Estimated by a model fitted to DFT

Fm-3m LaS(100) on a F-43m NbFeSb(100) substrate
functional: ML-predicted r²SCAN+rVV10
remark: this method failed a lab check: work of separation
work of separation: 2.2 J m-2